Estimates for ideal, clean interfaces

Au(111)/In2O3(11−20) (corundum type) / estimated r²SCAN+rVV10 (remark: this method failed a lab check: a work of adhesion's change between two substrates) / interface separation energy 0.98 J/m²
Ba2ZrO4(001) covered by Ag3PS4(100) / estimated r²SCAN+rVV10 / work of separation per unit area 0.81 J/m²
NiGe(101) covered by TaAs(103) / estimated r²SCAN+rVV10 / work of separation per unit area 2.43 J/m²
MgTi2O5(110) covered by RbAlF4(001) / estimated r²SCAN+rVV10 / work of separation per unit area 0.26 J/m²
Rh(111)/wolframite-type MgWO4(010) / estimated r²SCAN+rVV10 (remark: this method failed a lab check: a work of adhesion's change between two substrates) / interface separation energy 0.86 J/m²
Zn(0001)/Si3N4(10−10) (α-silicon nitride type) / estimated r²SCAN+rVV10 (remark: this method failed its lab check) / interface separation energy 1.68 J/m²
Ti4O5(101) covered by Nb3Se4(10-10) / estimated r²SCAN+rVV10 / work of separation per unit area 1.87 J/m²
KDyS2(10-14) covered by Co2Si(001) / estimated r²SCAN+rVV10 (remark: this method failed a lab check: work of separation) / work of separation per unit area 1.19 J/m²